Estimates for ideal, clean interfaces

With surrogate r2SCAN+rVV10, we obtain for the R-3m HgIn(10-14)/I4/mcm Cr5B3(112) interface a work of separation W_sep of 2.7 J/m².
Calculations on Cmcm CaAg(001) on Pmmn Ag3Sn(100) with surrogate r2SCAN+rVV10 yield a work of separation W_sep of 1.66 J/m².